Approximate values: calculated results with some random noise added.

Question: For Si interstitial migration in In₂O₃ (Ia3̄, cubic, bixbyite, 4+ charge state), what is the 3D migration barrier in approximate DFT (r2SCAN)? Answer: about 2.37 eV.
The approximate hybrid DFT (HSE06) value of the pairing energy (> 0 is attractive) for Fermi energy at mid-gap for Be on C's site next to Ge on C's site in C (Fd-3m) is about 1.5 eV.
The table lists the approximate DFT (r2SCAN) binding energy of the solute-vacancy pair (positive when bound) for migration of the Zr_Ag–V_Ag pair in Ag (Fm3̄m, cubic, fcc) as about -0.02 eV.
For Zr migration by the interstitial mechanism in LiTaO3 (R3c, rhombohedral, charge +4) (remark: The r2SCAN search in the smaller supercell gave a path whose top lies 0.2 eV above this path's highest saddle in that same cell; In r2SCAN the search met a form with two or more host atoms on other elements' sites, 1.7 eV under the path's top), the approximate hybrid DFT (HSE06) 3D migration barrier is about 4.10 eV.
The predicted interfacial segregation energy relative to bulk Si₀.₇₅Ge₀.₂₅ for thallium occupying germanium or silicon sites at the interface of silicon grown on (001)-oriented Si₀.₇₅Ge₀.₂₅ (0.83×10¹⁴ cm⁻²) (remark: the alloy is an ordered stand-in), using approximate DFT (r2SCAN), is 0.0 eV.
Note on Sb in place of N at the interface of AlN on GaN(0001) (2.85×10¹⁴ per cm²): site-energy difference ΔE (AlN interior − GaN interior) with approximate DFT (r2SCAN) is 2.0 eV.
With the approximate hybrid DFT (HSE06) functional, the highest transition state energy for dopant hopping for migration of the Si_Cd–V_Cd pair in CdTe (F4̄3m, cubic, zinc-blende, neutral charge state) works out to 2.3 eV.
Estimated segregation energy from bulk Ge for Te in place of Ge or Si at the interface of Ge on Si(001) (1.69×10¹⁴ per cm²) (approximate DFT (r2SCAN)): about -0.16 eV.
Next is a hexagonal Os(0001) contact on monoclinic Y₂SiO₅(111̄) (remark: this method failed a lab check: a barrier's change between two metals on one substrate), where approximate r2SCAN+rVV10 with HSE06 band edges puts the electron barrier height at 2.59 eV.
Checked the approximate DFT (r2SCAN) pairing energy (> 0 is attractive) for S_As[+] + Sn_In[+] ⇌ (S_As-Sn_In)[2+] for S on As's site next to Sn on In's site in CuAu-I ordered InGaAs2 (P-4m2, an ordered alloy) and got about -0.29 eV.
The approximate hybrid DFT (HSE06) metastable (+/2+) charge transition level above the VBM for the Ca_Hf–S_O complex in m-HfO₂ is 2.27 eV.
Approximate hybrid DFT (HSE06) (−/0) charge transition level above the VBM for the C_O–Y_Zr complex in m-O₂Zr: about 2.71 eV.
